Estimates from a network trained on simulations for possibly hypothetical materials:

ML-r2SCAN+rVV10 run on amorphous Fe55K29Ti16 oxide (remark: a learned potential made the glass) finished: ρ = 3.95 g/cm³
ML-r2SCAN run on MnPtAuZn (P4mm) finished: free-carrier plasma frequency = 5.41 eV
ML-r2SCAN run on Al2O3 with a Tl3Pt metal gate (remark: a learned potential made the glass; this method failed a lab check) finished: Φm,eff = 3.81 eV
ML-r2SCAN run on amorphous SiO2/HfO2 interface modified by an oxide layer of 75 at.% Pr and 25 at.% Zr on a cation basis (remark: a learned potential made the glass; this method failed a lab check; the HfO2 is largely crystalline) finished: ΔVT = -0.493 V
ML-r2SCAN run on Ca3Th3MnNb6O26 (I-4, no. 82), (1 1 0)-oriented surface finished: ionization energy = 6.37 eV
ML-r2SCAN+D4 run on Li2PaF6 (P-31m), (0001) surface finished: E_surf = 0.45 J/m²
ML-HSE06 run on C16H18NPS2 (P-1, no. 2) finished: predicted energy band gap = 3.67 eV
ML-HSE06 run on SmIn3O6 (Amm2, no. 38) finished: ε_inf = 4.15
an ML model of a dielectric-dependent hybrid + spin-orbit coupling run on PbSnO3/KTaO3 on PbSnO3(001) (remark: this method failed a lab check) finished: conduction band offset (KTaO3 relative to PbSnO3) = 0.08 eV
ML-r2SCAN+rVV10 run on Nd2N (R-3m), (0001) surface finished: E_surf = 0.89 J/m²
ML-r2SCAN+rVV10 with HSE06 band edges run on ScAl3(111) [Pm-3m]/CdS(11-20) [P63mc] stack (remark: this method failed a lab check) finished: electron Schottky barrier = 0.00 eV
ML-r2SCAN run on Sr10Be5As4C3N2 (I-4m2) finished: ΔEf = -0.77 eV atom⁻¹
ML-r2SCAN run on TaMnRuAl (F-43m, no. 216) finished: free-carrier plasma frequency = 2.67 eV
ML-r2SCAN run on Zr6Co7Ga16 (Fm-3m, no. 225) finished: orientation-averaged linear expansion coefficient α(300 K) = 11.7 10⁻⁶/K
ML-r2SCAN run on Ag3Sn2Ge (P-6, no. 174), (0001)-oriented surface finished: E_surf = 0.54 J/m²
ML-r2SCAN+rVV10 run on Ag2ZnPtS4 (C2/m, no. 12), neutral Zn vacancy, Zn-rich finished: formation enthalpy = 2.86 eV
ML-r2SCAN+U run on SrCo6O11 (P63/mmc, no. 194), at 300 kelvin finished: isotopically pure lattice thermal conductivity = 13.4 W/(m·K)
ML-r2SCAN run on Al2CrFe3Te4Au (P21/c, no. 14) finished: free-carrier plasma frequency = 1.25 eV
ML-r2SCAN with HSE06's shift run on amorphous tin-antimony-selenium (9 at.% Sn, 11 at.% Sb and 80 at.% Se) (remark: a learned potential made the glass; this method failed a lab check) finished: predicted Tauc-plot optical bandgap = 1.23 eV
ML-r2SCAN run on Ta2Ti4In2N (I4/mmm, no. 139) finished: free-carrier plasma frequency = 2.49 eV
ML-r2SCAN run on ordered Sr1.5Ca0.5ScAgO4 (P1, no. 1), at 300 kelvin finished: isotopically pure lattice thermal conductivity = 2.44 W/(m·K)
an ML model of a dielectric-dependent hybrid + spin-orbit coupling run on β-AlGaO3/β-Al1.5Ga0.5O3 on β-Al0.5Ga1.5O3(001) (remark: this method failed a lab check) finished: conduction band offset (β-Al1.5Ga0.5O3 relative to β-AlGaO3) = 0.38 eV
ML-r2SCAN run on TiCu14Si (Pmmm, no. 47) (remark: without LO-TO splitting) finished: ω_max(Γ) = 317 1/cm
ML-r2SCAN+rVV10 run on La2CdCo2As9 (Cm, no. 8) finished: bulk modulus B = 87 GPa
ML-r2SCAN+rVV10 with HSE06 band edges run on Ag2CdGeTe2Se2 (C2, no. 5), Sc-on-Ge substitution, growth conditions giving the lowest defect formation energy (remark: further charges may be stable) finished: E_form (EF at midgap) = 1.51 eV
ML-r2SCAN+rVV10 run on CdCu3SbS3Br2 (C222, no. 21) finished: predicted energy band gap = 1.01 eV
ML-r2SCAN run on Zr2Pt2Bi (P4/mbm, no. 127) finished: ΔEf = -0.89 eV atom⁻¹
ML-r2SCAN with HSE06 band edges run on PtZrSe (Pca21), N on Se's site, in the growth that favours it most (remark: further charges may be stable) finished: E_form (EF at midgap) = 3.83 eV
ML-r2SCAN+rVV10 run on monolayer SnS2/TaN(100) finished: unrelaxed work of separation W_sep = 4.62 J/m²
ML-r2SCAN run on amorphous Y41Al37As18Ti4 oxide (remark: a learned potential made the glass) finished: formation energy E_f = -3.20 eV atom⁻¹
ML-r2SCAN+rVV10 run on monolayer antimonene on Zr(0001) finished: unrelaxed work of separation W_sep = 2.39 J/m²
ML-r2SCAN run on bcc Tc, isolated Cu impurity finished: heat of solution ΔH_sol from the pure element = 0.48 eV